Formula; Theory; Remark; Work of separation with slabs frozen at the interface geometry [J/m2]
Al3Sr electrode on amorphous Al2O3; ML-r2SCAN; a learned potential made the glass; 1.6